Properties predicted by machine learning for known or invented materials

ML-r2SCAN+rVV10 with HSE06 band edges gives TiSi2(001) [Cmcm] deposited on cubic GaN(100) (remark: this method failed a lab check) an electron barrier of 0.85 eV.

ML-hybrid DFT (HSE06) predicts that the (311) surface of Rb2Mg3Cl8 (space group C2/m) (from the bulk band edges) has an ionization potential of 8.04 eV.

ML-DFT (r2SCAN) gives Au8Rh3PtLa (space group P63/m) a formation energy of -0.20 eV/atom.

ML-r2SCAN+rVV10 predicts that S56P19Te14Ge11 glass (remark: a learned potential made the glass) has a formation energy of -0.13 eV/atom.

ML-DFT (r2SCAN) gives Ta3Al/a-Al2O3 (remark: a learned potential made the glass) a unrelaxed work of separation of 2.21 J/m².

ML-r2SCAN, quasi-harmonic to first order gives Sn3PtSc2 (space group Fmmm) a mean linear thermal expansion at 300 K by r2SCAN of 14.2 10⁻⁶/K.

ML-DFT (r2SCAN) predicts that the (10-10) facet of ZnIr3 (space group P63/mmc) has a surface energy of 1.83 J/m2.

ML-DFT (r2SCAN) predicts that amorphous Ga95Al5 oxide (remark: a learned potential made the glass) has a static dielectric constant of 11.0.

ML-DFT (r2SCAN) predicts that Ti2N/Ga2AsSb(110) has an interface energy of 1.02 J/m².

ML-DFT (r2SCAN) gives W2ZrSb (space group C2/c) a plasma frequency of 3.06 eV.

ML-DFT (r2SCAN) predicts that the Ni host with Mg solute at T = 650 K has a free energy of segregation to grain boundaries of -0.56 eV.

ML-DFT (r2SCAN) predicts that KBa2Ga2F11 (space group Pmn21) has a hole mass of 21.9 m_e.

ML-r2SCAN+rVV10 predicts that B2O3-Ga2O3-SiO2 glass (molar ratio 34.2:32.5:33.3) (remark: a learned potential made the glass) has a formation energy of -2.38 eV/atom.

ML-r2SCAN+rVV10 predicts that amorphous B63Si23P14 oxynitride with 30% N (remark: a learned potential made the glass) has a formation energy of -2.04 eV/atom.

ML-DFT (r2SCAN) gives the (100) facet of V3Ti15Li4N11 (space group I4mm) a work function of 3.26 eV.

ML-DFT (r2SCAN) predicts that the (010) facet of AlCdRbP2 (space group P2/m) has an ionization potential of 3.34 eV.

ML-r2SCAN+rVV10 gives TiO2(ZrO2)2 (space group P-1) a formation energy of -3.62 eV/atom.

ML-r2SCAN+rVV10 gives SrOCl (space group P-1) a shear modulus of 16.3 GPa.

ML-DFT (r2SCAN) gives Pt5SnSb (space group P4/mmm) a bulk modulus of 192 GPa.

ML-r2SCAN+rVV10 predicts that ZrO2-Ta2O5-Nb2O5 glass (molar ratio 61.1:29.9:9) (remark: a learned potential made the glass) has a Young's modulus of 107 GPa.

ML-DFT (r2SCAN) gives amorphous SiO2/HfO2 with an oxide layer of 75% Pr and 25% Cs (remark: a learned potential made the glass; this method failed a lab check; the HfO2 is largely crystalline) a threshold shift of -0.929 V.

ML-r2SCAN+rVV10 predicts that C17H12Ge2O (space group Pnma) has an electron effective mass of 3.9 m_e.

ML-r2SCAN+rVV10 predicts that SnSr4Se5 (space group I4) has a hole mass of 0.71 m_e.

ML-DFT (r2SCAN) predicts that the (110) facet of Cd3MgSc4 (space group P4/mmm) has a work function of 3.86 eV.

ML-DFT (r2SCAN) predicts that a neutral calcium vacancy in Ni2CaAs2 (space group P4/nmm) (Ca-rich limit) has a formation energy of 3.70 eV.

ML-DFT (r2SCAN) predicts that ZnMgBaO3 (space group Cmcm) has a hole mass of 1.79 m_e.

ML-DFT (r2SCAN) predicts that Ti4SrBa3O12 (space group Pmmm) has a hole mass of 2.00 m_e.

ML-DFT (r2SCAN) predicts that a dilute Pd impurity in 3C-silver has a heat of solution from its element of -0.22 eV.

ML-r2SCAN+rVV10 predicts that Cs2Sb3Te6 (space group C2/m) has a shear modulus of 11.0 GPa.

ML-DFT (PBEsol) predicts that AlTa2Hf2C3 (space group P63/mmc) has a bulk modulus of 221 GPa.

ML-DFT (r2SCAN) gives ZnMgSi2As4 (space group I-4) (remark: without LO-TO splitting) a highest zone-center phonon of 398 cm-1.

ML-r2SCAN+rVV10 predicts that the (100) surface of AgInGe2As4 (space group I-4) has a surface energy of 0.77 J/m2.